ML-r2SCAN meta-GGA predicts that Al2 Ge1 Mg1 O6 in R-3, #148 (remark: without LO-TO splitting) has a highest zone-center phonon of 761 cm-1.